Surrogate-model predictions

Crystal	Space group	System	Theory	Remark	Result
α-Al2O3	R-3c	Cu on Al's site next to Zr on Al's site	estimated HSE06 hybrid DFT	-	complex binding energy (positive if bound) for Cu(Al)^• + Zr(Al)^• → (Cu(Al)-Zr(Al))^•• -0.08 eV
GaN	P63mc	Ta migration by the interstitial mechanism, wurtzite, charge +1	ML-predicted r2SCAN meta-GGA	-	migration barrier 1.33 eV
zinc-blende ZnS	F-43m	Na on Zn's site next to interstitial N	estimated HSE06 hybrid DFT	-	complex binding energy (positive if bound) for neutral defects 1.81 eV
CuAu-I ordered InGaAs2	P-4m2	Fe on Ga's site next to Na on Ga's site, an ordered alloy	estimated HSE06 hybrid DFT	-	complex binding energy (positive if bound) for Fe(Ga)^× + Na(Ga)′′ → (Fe(Ga)-Na(Ga))′′ 0.03 eV
bixbyite In2O3	No. 206	Fe–Fe complex (Fe(In)–Fe(i))	surrogate HSE06 hybrid DFT	-	complex binding energy (positive if bound) for neutral defects 1.13 eV
4H-SiC	No. 186	La–O complex (LaSi–OC)	ML-predicted HSE06 hybrid DFT	-	complex binding energy (positive if bound) for La(Si)^× + O(C)^•• → (La(Si)-O(C))^•• 1.94 eV
molybdenite (MoS2)	No. 194	Hf–Nb complex (HfMo–NbMo)	surrogate HSE06 hybrid DFT	-	complex binding energy (positive if bound) for Hf(Mo)^× + Nb(Mo)′ → (Hf(Mo)-Nb(Mo))′ -0.04 eV
GaSb	F-43m	Ge migration by the vacancy mechanism, zinc-blende, on Ga's site, paired with a vacancy of Ga, charge +2	ML-predicted HSE06 hybrid DFT	-	migration barrier 2.01 eV
AlN	P63mc	Pd migration by the interstitial mechanism, wurtzite, charge +2	ML-predicted HSE06 hybrid DFT	-	migration barrier 1.55 eV
m-HfO2	-	F–Li complex (F(O)–Li(i))	surrogate HSE06 hybrid DFT	shallow levels aren't counted	E(+2/0) - E_VBM 5.02 eV
α-quartz SiO2	-	vacancy–N complex (V(O)–N(i))	ML-HSE06 hybrid DFT	shallow levels aren't counted	E(0/-1) - E_VBM 5.5 eV
cubic CeO2	-	Te–vacancy complex (TeO–VO)	ML-predicted HSE06 hybrid DFT	-	complex binding energy (positive if bound) for Te(O)^× + V(O)^•• → (Te(O)-V(O))^•• 1.25 eV
cubic BAs	-	N–Ti complex (NAs–TiB)	estimated HSE06 hybrid DFT	-	complex binding energy (positive if bound) for n-type limit, E_F = E_c 1.58 eV
ordered Hf0.5Zr0.5O2	No. 7	C–Ca complex (CO–CaZr), ordered alloy	estimated HSE06 hybrid DFT	-	complex binding energy (positive if bound) for C(O)^•• + Ca(Zr)′′ → (C(O)-Ca(Zr))^× 1.18 eV
beta-Ga2O3	-	Mo–S complex (MoGa–SO)	estimated HSE06 hybrid DFT	-	complex binding energy (positive if bound) for Mo(Ga)^•• + S(O)^•••• → (Mo(Ga)-S(O))^•••••• -1.97 eV
cubic diamond (C)	-	Cl–Si complex (ClC–SiC)	ML-HSE06 hybrid DFT	-	complex binding energy (positive if bound) for E_F = E_v + E_g/2 0.36 eV
Si2N2O	Cmc21	Al on Si's site next to Ti on Si's site	estimated HSE06 hybrid DFT	-	complex binding energy (positive if bound) for Al(Si)^× + Ti(Si)^× → (Al(Si)-Ti(Si))^× 0.22 eV
monoclinic ZrO2	P21/c	Li on Zr's site next to Si on Zr's site	ML-predicted HSE06 hybrid DFT	shallow levels aren't counted	E(0/-1) - E_VBM 1.08 eV
hexagonal BN	-	B–P complex (BN–PN)	ML-HSE06 hybrid DFT	-	complex binding energy (positive if bound) for E_F = E_v + E_g/2 0.9 eV
rocksalt MgO	-	Ge–H complex (Ge(Mg)–H(i))	ML-estimated HSE06 hybrid DFT	-	complex binding energy (positive if bound) for Ge(Mg)^× + H(i)′ → (Ge(Mg)-H(i))′ 1.16 eV
rutile GeO2	-	As atom occupying a Ge lattice site neighboring interstitial vanadium	ML-predicted HSE06 hybrid DFT	-	complex binding energy (positive if bound) for As(Ge)^• + vanadium(i)^× → (As(Ge)-vanadium(i))^• 1.1 eV
zircon-type HfSiO4	-	Re–H complex (Re(Si)–H(i))	estimated HSE06 hybrid DFT	shallow levels aren't counted	E(+4/+3) - E_VBM 1.93 eV
C54 TiSi2	-	V(Si)-mediated Mn(Si) diffusion	ML-predicted r2SCAN meta-GGA	-	migration barrier 1.16 eV
hexagonal La2O3	-	Al–Sn complex (AlLa–SnLa)	estimated HSE06 hybrid DFT	-	complex binding energy (positive if bound) for Al(La)^× + Sn(La)^• → (Al(La)-Sn(La))^• 0.29 eV
CaF2	No. 225	Na–Si complex (NaCa–SiCa)	ML-predicted HSE06 hybrid DFT	shallow levels aren't counted	E_CBM - E(-1/-2) 0.64 eV
InP	F-43m	C migration by the vacancy mechanism, zinc-blende, on P's site, paired with a vacancy of P, charge +2	ML-estimated HSE06 hybrid DFT	-	migration barrier 2.28 eV
beta-Si3N4	-	Sc–O complex (Sc(Si)–O(i))	surrogate HSE06 hybrid DFT	shallow levels aren't counted	E(-1/-3) - E_VBM 3.08 eV
bcc Ta	-	V(Ta)-mediated H(Ta) diffusion	ML-r2SCAN meta-GGA	-	migration barrier 0.73 eV
bixbyite Sc2O3	-	migration of the Ag interstitial, neutral	ML-predicted r2SCAN meta-GGA	-	migration barrier 1.17 eV
zincblende GaAs	-	V(As)-mediated F(As) diffusion, +3 charge state	ML-estimated HSE06 hybrid DFT	-	migration barrier 2.33 eV
antiferrodistortive SrTiO3	-	Re–K complex (Re(Sr)–K(i))	estimated HSE06 hybrid DFT	-	complex binding energy (positive if bound) for Re(Sr)^•••• + K(i)^• → (Re(Sr)-K(i))^••••• 0.07 eV
diamond-cubic Ge	No. 227	P–Ge complex (P(Ge)–Ge(i))	estimated HSE06 hybrid DFT	shallow levels aren't counted	E(+1/0) - E_VBM 0.61 eV